{"compound": "RbCeMnWO6", "space_group": "R3m", "method": "ML-r2SCAN+U", "predicted band gap with spin-orbit coupling [eV]": 1.55}
{"compound": "W2GaFe3", "space_group": "P4mm", "method": "ML-r2SCAN meta-GGA", "predicted band gap with spin-orbit coupling [eV]": 0.00}
{"compound": "Ga2ZnAl", "space_group": "P4mm", "method": "ML-r2SCAN meta-GGA", "predicted band gap with spin-orbit coupling [eV]": 0.00}
{"compound": "Na3VSe4", "space_group": "R3c", "method": "ML-HSE06 hybrid DFT", "predicted band gap with spin-orbit coupling [eV]": 1.92}
{"compound": "ZrAu3Ru2", "space_group": "P4/mmm", "method": "ML-r2SCAN meta-GGA", "predicted band gap with spin-orbit coupling [eV]": 0.00}
{"compound": "CdInRu6W6", "space_group": "Imm2", "method": "ML-r2SCAN meta-GGA", "predicted band gap with spin-orbit coupling [eV]": 0.00}
{"compound": "Dy4B6O15", "space_group": "C2/c", "method": "ML-HSE06 hybrid DFT", "remark": "4f levels left out", "predicted band gap with spin-orbit coupling [eV]": 7.18}
{"compound": "KCa2ReP4", "space_group": "P42/m", "method": "ML-r2SCAN meta-GGA", "predicted band gap with spin-orbit coupling [eV]": 1.05}
{"compound": "Bi2Se2Te", "space_group": "Pnma", "method": "ML-HSE06 hybrid DFT", "predicted band gap with spin-orbit coupling [eV]": 0.63}
{"compound": "Ba3HfRuO7", "space_group": "I4mm", "method": "ML-r2SCAN meta-GGA", "predicted band gap with spin-orbit coupling [eV]": 0.00}
{"compound": "Y4ZrAl4Cu9Ni", "space_group": "P2/c", "method": "ML-r2SCAN meta-GGA", "predicted band gap with spin-orbit coupling [eV]": 0.00}
{"compound": "TiSiSeS3", "space_group": "Pmn21", "method": "ML-r2SCAN+rVV10", "predicted band gap with spin-orbit coupling [eV]": 0.37}
{"compound": "Sr4Fe2CoCl2O7", "space_group": "Cmm2", "method": "ML-r2SCAN meta-GGA", "predicted band gap with spin-orbit coupling [eV]": 1.23}
{"compound": "C6H15ClN3NaO3", "space_group": "P31c", "method": "ML-HSE06 hybrid DFT", "predicted band gap with spin-orbit coupling [eV]": 6.27}
{"compound": "Ca2IrPd", "space_group": "Amm2", "method": "ML-r2SCAN meta-GGA", "predicted band gap with spin-orbit coupling [eV]": 0.00}
{"compound": "Hg2CdZnTe4", "space_group": "P-42m", "method": "ML-r2SCAN+rVV10", "predicted band gap with spin-orbit coupling [eV]": 0.21}
{"compound": "LaMnPdW", "space_group": "Immm", "method": "ML-r2SCAN meta-GGA", "predicted band gap with spin-orbit coupling [eV]": 0.00}
{"compound": "GdGa4F8", "space_group": "Cm", "method": "ML-r2SCAN meta-GGA", "predicted band gap with spin-orbit coupling [eV]": 1.29}
{"compound": "Ba3Te2S", "space_group": "I4/mmm", "method": "ML-r2SCAN+rVV10", "predicted band gap with spin-orbit coupling [eV]": 1.64}
{"compound": "ZrNiAgMg", "space_group": "P63mc", "method": "ML-r2SCAN meta-GGA", "predicted band gap with spin-orbit coupling [eV]": 0.00}
{"compound": "ScZrF6", "space_group": "Fm-3m", "method": "ML-HSE06 hybrid DFT", "predicted band gap with spin-orbit coupling [eV]": 0.26}
{"compound": "Ba2SrAs2", "space_group": "P21/c", "method": "ML-HSE06 hybrid DFT", "predicted band gap with spin-orbit coupling [eV]": 1.81}
{"compound": "MgHgTa2O7", "space_group": "P-1", "method": "ML-r2SCAN meta-GGA", "predicted band gap with spin-orbit coupling [eV]": 2.69}
{"compound": "Y2SnGa8", "space_group": "P4/mmm", "method": "ML-r2SCAN meta-GGA", "predicted band gap with spin-orbit coupling [eV]": 0.00}